A fitted model's guesses for possibly hypothetical materials (not first-principles results):

We ran ML-r²SCAN with HSE06's shift on amorphous As37Sb9Zr17Se37 (remark: a learned potential made the glass; this method failed a lab check) and found that its estimated Tauc band gap is 1.25 eV.